These calculated values have been blurred a little, so none is exact

crystal & space group & case & method & remark & result \\
\hline
3C-SiC & No. 216 & interstitial Ar diffusion, net charge 0 & approximate r2SCAN meta-GGA & - & barrier to long-range migration in three dimensions 1.8 eV \\
bulk 2H-MoS$_2$ & No. 194 & O–vacancy pair moving on the S sublattice, net charge 0 & approximate HSE06 hybrid DFT & At the highest saddle the closed shell isn't the lowest electronic state; If the spin changes on the way, to 2 unpaired electrons, the barrier in r2SCAN could be as low as 2.74 eV; If the spin changes on the way, to 2 unpaired electrons, the barrier in HSE06 could be as low as 2.54 eV & barrier to migration along the (0 0 1) plane 3.37 eV \\
ordered crystalline ZnGaInO$_4$ & No. 10 & interstitial Cr diffusion, triply positive, unpaired electrons: 3 & approximate r2SCAN meta-GGA & r2SCAN's barrier changed by +0.41 eV from the smaller supercell to the larger, so it may not be converged in the cell's size & migration barrier E$_m$ in the [0 1 0] direction 0.9 eV \\
cuprite Cu$_2$O & No. 224 & interstitial Si diffusion, net charge 0 & approximate r2SCAN meta-GGA & The search reached its limit of time before it had tried every likely hop, so a lower path is likelier than usual; The lowest form's or the saddle's largest moves, in the smaller cell and then in HSE06, add up to over 0.8 Å, so HSE06's value is less sure & barrier to long-range migration in three dimensions 2.22 eV \\
YOF & R-3m & Mn migration by the interstitial mechanism, rhombohedral, charge +3, unpaired electrons: 4 & approximate HSE06 hybrid DFT & r2SCAN's barrier changed by +0.32 eV from the smaller supercell to the larger, so it may not be converged in the cell's size; In r2SCAN a form with the displaced host atom further from the guest, or the host further rearranged, lies up to 0.4 eV below the lowest compact form; In r2SCAN the search met a form with two or more host atoms on other elements' sites, 2.9 eV under the path's top; The r2SCAN search in 96 sites also met a path whose top is at only about 2.0 eV; The lowest form's or the saddle's largest moves, in the smaller cell and then in HSE06, add up to over 0.8 Å, so HSE06's value is less sure & barrier to migration along the (0 0 1) plane 2.87 eV \\
zinc-blende GaAs & No. 216 & Si–vacancy pair moving on the Ga sublattice, doubly negative & approximate HSE06 hybrid DFT & - & barrier to long-range migration in three dimensions 2.39 eV \\
rutile SnO$_2$ & No. 136 & interstitial Fe diffusion, triply positive, unpaired electrons: 5 & approximate r2SCAN meta-GGA & - & migration barrier E$_m$ in the [0 0 1] direction 0.47 eV \\
BN & P63/mmc & Hf migration by the interstitial mechanism, hexagonal, charge +2, unpaired electrons: 2 & approximate HSE06 hybrid DFT & - & barrier to migration along the (0 0 1) plane 1.25 eV \\